Machine-learning estimates, not calculations

{"compound": "Co2Si(101) [Pnma] covered by PdGe(101) [Pnma]", "method": "ML-estimated r²SCAN+rVV10", "interfacial work of separation [J/m²]": 4.11}